Approximate values from a learned model for materials that may not exist (not simulated directly)

CF<sub>2</sub>GdSc in #156 by ML-DFT (r2SCAN) => predicted band gap 1.27 eV
amorphous Sb<sub>50</sub>Te<sub>31</sub>Se<sub>19</sub> (at.%) by ML-r²SCAN with HSE06's shift (remark: a learned potential made the glass; this method failed a lab check) => predicted Tauc gap 0.59 eV